NbGaO4 in P2_1/m, monoclinic by ML-DFT-r2SCAN -> formation enthalpy -2.5 eV/atom
La in P6/mmm, hexagonal, isolated Co solute atom by ML-DFT-r2SCAN -> enthalpy of dissolution of the solute from its elemental form 0.7 eV
Zr4PdLa in I422, tetragonal by ML-DFT-r2SCAN -> shear modulus G 17 GPa
CaGe contact on β-Ga2O3 (010) by ML-r2SCAN with HSE06 band edges (remark: this method failed a lab check) -> n-SBH 0.1 eV
HoRu2Sb2 in I4/mmm, tetragonal by ML-DFT-r2SCAN -> shear modulus G 51 GPa
(001)-oriented Li5Hg4P8Cl5 surface in C2/m, monoclinic, from the bulk band edges by ML-DFT-HSE06 -> ionization potential 6.5 eV
Sc2TeO6 in P321, trigonal, temperature: 300 by ML-DFT-r2SCAN -> isotope-pure κph at T = 300 K, averaged over directions (BTE, r2SCAN) 7 W/(m K)
Zn2Sc2Se5 in P-3m1, trigonal by ML-r2SCAN+rVV10 -> electron band mass 0.7 m₀
Hf27.3Y4.8Sc2.4O65.5 glass by ML-r2SCAN with HSE06's shift (remark: a learned potential made the glass; this method failed a lab check) -> estimated Eg (Tauc) 5.5 eV
Ba2(H2PO3)2(C2O4) in C2/c, monoclinic by ML-r2SCAN+rVV10 (remark: without LO-TO splitting) -> ω_max(Γ) 3157 cm^-1
KNi3O4 in P-1, triclinic by ML-DFT-r2SCAN -> bulk elastic modulus 112 GPa
Zn6InGe in Pmm2 by ML-r2SCAN+rVV10 -> bulk elastic modulus 75 GPa
Ca2V2O7 (001) (P-1)/SrCN2 (11-20) (R-3m) stack by ML-r2SCAN+rVV10 (remark: this method failed a lab check) -> work of separation (WoS) 0.8 J/m2
C5HF4O in Pnma, orthorhombic by ML-r2SCAN+rVV10 -> estimated band gap 3.3 eV
K2Li7Mn2O8 in C2/m by ML-r2SCAN+U and HSE06 -> static εr 10
BaZnPt2Ga4 in Immm, orthorhombic by ML-DFT-r2SCAN -> formation enthalpy -0.6 eV/atom
AgZn on GaN(0001) by ML-DFT-r2SCAN -> energy per unit interface area 1.3 J/m2
Li3NbO4 (100) (I-43m) contacted by Tc (10-10) (P6_3/mmc) by ML-r2SCAN+rVV10 with HSE06 band edges (remark: this method failed a lab check) -> n-SBH 1.3 eV
beta-Ti, isolated Pd solute atom by ML-DFT-r2SCAN -> enthalpy of dissolution of the solute from its elemental form -1.2 eV
Na2Be2SiW3S8 in I-4, temperature: 300 by ML-r2SCAN+rVV10 -> isotope-pure κph at T = 300 K, averaged over directions (BTE, r2SCAN) 2.7 W/(m K)
Hf4C3 in C2/m, monoclinic by ML-DFT-r2SCAN -> bulk elastic modulus 196 GPa
Zn–Zr–O–N glass (31.7 at.% Zn, 17.8 at.% Zr, 16.7 at.% O and 33.8 at.% N) by ML-r2SCAN with HSE06's shift (remark: a learned potential made the glass; this method failed a lab check) -> estimated Eg (Tauc) 2.6 eV
Co3IrH2 in R-3m, rhombohedral by ML-DFT-r2SCAN -> bulk elastic modulus 236 GPa
Si–Al–Y–La–O–N glass (28.4 at.% Si, 5.5 at.% Al, 1.5 at.% Y, 1.5 at.% La, 50.5 at.% O and 12.6 at.% N) by an ML model of a learned potential -> density ρ 2.8 g/cm^3
Ta3Mn2Ge7Ru3 in P-6, hexagonal by ML-DFT-r2SCAN -> estimated band gap 0.0 eV
GeSiO4 in I4_1md, tetragonal, silver interstitial defect (Ag_i) by an ML model of the study of a defect (r2SCAN, against HSE06's band edges, with one trapped carrier's self-interaction removed) (remark: further charges may be stable) -> formation energy of the defect with the Fermi level at mid-gap, under growth conditions that favour it 7.9 eV
GaYSb2 in P-6m2, hexagonal by ML-DFT-HSE06 -> formation enthalpy -0.7 eV/atom
Cu6TaNbSe8 in F-43m, cubic, selenium-site fluorine (F_Se), at the defect's most favorable μ limit by ML-r2SCAN with HSE06 band edges (remark: further charges may be stable) -> defect formation energy at mid-gap 2.0 eV
InCuSe in Cm, monoclinic by ML-r2SCAN+rVV10 -> estimated band gap 0.0 eV
MgAl4SiP6 in I2_12_12_1, orthorhombic, phosphorus-site tellurium (Te_P) by ML-DFT-HSE06 (remark: further charges may be stable) -> (+1/0) level relative to the valence band maximum 2.1 eV
NiCa7Te8 in P1, triclinic by ML-r2SCAN+rVV10 -> isotope-pure κph at T = 300 K, averaged over directions (BTE, r2SCAN) 1.9 W/(m K)
junction between Zn0.375Cd0.625Se and In0.875Ga0.125As0.3125P0.6875 on In0.5625Al0.4375As(001) by ML-HSE06 + SOC (remark: this method failed a lab check) -> CBM of In0.875Ga0.125As0.3125P0.6875 relative to Zn0.375Cd0.625Se 0.0 eV